According to ML-r2SCAN+D4, a (001) slab of LaTi6CoAu6C2 (No. 2) has a surface energy of 1.21 J m⁻².